Neural-network predictions for materials that may not exist (not first-principles results):

| formula | space group | system | functional | remark | result |
|---|---|---|---|---|---|
| C<sub>8</sub>H<sub>12</sub>CuN<sub>4</sub>O<sub>6</sub>V<sub>2</sub> | P2<sub>1</sub>/c, monoclinic | - | ML-r²SCAN+rVV10 | - | shear modulus 10.6 GPa |
| fcc Al (110)/chalcopyrite CaGeN<sub>2</sub> (110) | - | - | ML-r²SCAN+rVV10 with HSE06 band edges | this method failed a lab check | E<sub>c</sub> − E<sub>F</sub> at the interface 1.69 eV |
| chalcopyrite-ordered In<sub>0.5</sub>Ga<sub>0.5</sub>As | - | neutral indium monovacancy (V<sub>In</sub>), In-rich | ML-r²SCAN+rVV10 | - | formation energy 3.72 eV |
| amorphous GeAsSbTe (atomic ratio Ge:As:Sb:Te = 32:11:5:52) | - | - | ML-r²SCAN with HSE06's shift | a learned potential made the glass; this method failed a lab check | estimated Tauc optical gap 0.50 eV |
| ordered Hg<sub>0.5</sub>Zn<sub>0.5</sub>Se | P-4m2, tetragonal | Se<sub>i</sub> diffusion, path: the easiest | ML-r²SCAN+rVV10 on a learned potential's paths | - | migration barrier 0.21 eV |
| Al<sub>3</sub>Li<sub>5</sub>S<sub>9</sub>Zn<sub>2</sub> | Pmn2<sub>1</sub>, orthorhombic | (111) face, from the bulk band edges | ML-HSE06 | - | ionization potential 6.78 eV |
| B<sub>2</sub>BaTe<sub>4</sub> | P1, triclinic | - | ML-HSE06 | - | optical dielectric constant 6.67 |
| body-centered cubic Pt | - | dilute Hf dopant | ML-r2SCAN | - | impurity solution energy relative to its pure element -4.53 eV |
| Sb | R-3m, rhombohedral | dilute Cu dopant | ML-r²SCAN+rVV10 | - | impurity solution energy relative to its pure element 1.14 eV |
| La<sub>2</sub>Zn<sub>15</sub>Zr<sub>2</sub> | R-3m, rhombohedral | - | ML-r2SCAN | - | plasma frequency ω<sub>p</sub> 3.09 eV |
| B<sub>2</sub>In<sub>2</sub>Mn | P4/mbm, tetragonal | - | ML-r2SCAN | - | estimated band gap 0.00 eV |
| Ge<sub>2</sub>Li<sub>3</sub>Mg<sub>2</sub>NaO<sub>8</sub> | C2/m, monoclinic | - | ML-PBEsol | - | estimated band gap 3.82 eV |